# A fitted model's guesses for known or invented materials (not first-principles results)

## PdBi2–single-layer WS2 interface
ML-r2SCAN+rVV10 results
W_ad (unrelaxed): 0.34 J/m²

## monolayer ZrSe2 on TiC(100)
ML-r2SCAN+rVV10 results
W_ad (unrelaxed): 0.54 J/m²

## Au(100)–single-layer SnSe interface
ML-r2SCAN+rVV10 results
W_ad (unrelaxed): 1.02 J/m²

## Zr(0001)–single-layer Bi2Se3 interface
ML-r2SCAN+rVV10 results
W_ad (unrelaxed): 5.38 J/m²

## Zn(10-10)–single-layer TiS3 interface
ML-r2SCAN+rVV10 results
W_ad (unrelaxed): 0.45 J/m²

## Sb(01-12)–single-layer MoSSe (S side down) interface
ML-r2SCAN+rVV10 results
W_ad (unrelaxed): 0.37 J/m²

## IrO2(110)–single-layer ZrS3 interface
ML-r2SCAN+rVV10 results
W_ad (unrelaxed): 0.80 J/m²

## Ag(110)–single-layer WSSe (S side down) interface
ML-r2SCAN+rVV10 results
W_ad (unrelaxed): 0.73 J/m²

## Ag(100)–single-layer WSi2N4 interface
ML-r2SCAN+rVV10 results
W_ad (unrelaxed): 0.43 J/m²

## Pt3Sn(111)–single-layer SnSe interface
ML-r2SCAN+rVV10 results
W_ad (unrelaxed): 1.59 J/m²

## TaN(100)–single-layer Sb2Te3 interface
ML-r2SCAN+rVV10 results
W_ad (unrelaxed): 1.86 J/m²

## RuO2(110)–single-layer MoSi2N4 interface
ML-r2SCAN+rVV10 results
W_ad (unrelaxed): 0.39 J/m²

## Pt(111)–single-layer PtTe2 interface
ML-r2SCAN+rVV10 results
W_ad (unrelaxed): 1.79 J/m²

## Ni(100)–single-layer SnS interface
ML-r2SCAN+rVV10 results
W_ad (unrelaxed): 2.76 J/m²

## ZrSiS–single-layer WSSe (S side down) interface
ML-r2SCAN+rVV10 results
W_ad (unrelaxed): 0.30 J/m²

## Ca2N–single-layer BiOCl interface
ML-r2SCAN+rVV10 results
W_ad (unrelaxed): 2.09 J/m²

## Cd(0001)–single-layer HfSe2 interface
ML-r2SCAN+rVV10 results
W_ad (unrelaxed): 0.52 J/m²

## ZrSiSe–single-layer PtS2 interface
ML-r2SCAN+rVV10 results
W_ad (unrelaxed): 0.28 J/m²

## WSi2(110)–single-layer BiOI interface
ML-r2SCAN+rVV10 results
W_ad (unrelaxed): 0.60 J/m²

## monolayer WS2 on TiN(100)
ML-r2SCAN+rVV10 results
W_ad (unrelaxed): 0.66 J/m²

## Td-MoTe2–single-layer SnSe2 interface
ML-r2SCAN+rVV10 results
W_ad (unrelaxed): 0.26 J/m²

## ZrC(100)–single-layer ZrSe3 interface
ML-r2SCAN+rVV10 results
W_ad (unrelaxed): 1.00 J/m²

## monolayer InSe on Ag(111)
ML-r2SCAN+rVV10 results
W_ad (unrelaxed): 0.59 J/m²

## Al(100)–single-layer SnSe2 interface
ML-r2SCAN+rVV10 results
W_ad (unrelaxed): 5.86 J/m²

## Ga(010)–single-layer antimonene interface
ML-r2SCAN+rVV10 results
W_ad (unrelaxed): 0.97 J/m²

## monolayer MoSe2 on Ti2CCl2
ML-r2SCAN+rVV10 results
W_ad (unrelaxed): 0.29 J/m²

## WSi2(110)–single-layer ZrS3 interface
ML-r2SCAN+rVV10 results
W_ad (unrelaxed): 1.77 J/m²

## CoSi2(111)–single-layer BiOI interface
ML-r2SCAN+rVV10 results
W_ad (unrelaxed): 0.28 J/m²

## PtTe–single-layer Bi2Te3 interface
ML-r2SCAN+rVV10 results
W_ad (unrelaxed): 0.31 J/m²

## monolayer Bi2Te3 on Co(10-10)
ML-r2SCAN+rVV10 results
W_ad (unrelaxed): 2.18 J/m²